{"compound": "AuCrTi", "space_group": "I4mm", "method": "ML-r2SCAN meta-GGA", "heat of formation [eV/atom]": -0.20}
{"compound": "TmRh4Ge2", "space_group": "Pnma", "system": "(021) surface", "method": "ML-r2SCAN meta-GGA", "E_vac − EF [eV]": 4.25}
{"compound": "FeNbO4", "space_group": "C2/m", "method": "ML-r2SCAN meta-GGA", "optical dielectric constant": 5.30}
{"compound": "Ti5ZrRh4", "space_group": "P2/m", "method": "ML-r2SCAN+rVV10", "heat of formation [eV/atom]": -0.68}
{"compound": "Bi4Te5S", "space_group": "Cm", "system": "(010) surface", "method": "ML-r2SCAN meta-GGA", "E_surf [J m⁻²]": 0.41}
{"compound": "monolayer WSe2 on Ag(100)", "method": "ML-r2SCAN+rVV10", "Wad (unrelaxed) [J m⁻²]": 0.68}
{"compound": "ZrGe₂(010) on top of BaCu₄S₃(010)", "method": "ML-r2SCAN+rVV10 with HSE06 band edges", "remark": "this method failed a lab check", "n-type Schottky barrier height [eV]": -0.01}
{"compound": "a-Ba–Sb–Te–Se (20 at.% Ba, 49 at.% Sb, 22 at.% Te and 9 at.% Se)", "method": "ML-r2SCAN+rVV10", "remark": "a learned potential made the glass", "E-modulus [GPa]": 26.6}